Machine-learning estimates, not calculations

{"formula": "YB6(111) covered by Li(111)", "xc": "ML-r²SCAN+rVV10", "work of separation (WoS) [J/m^2]": 1.35}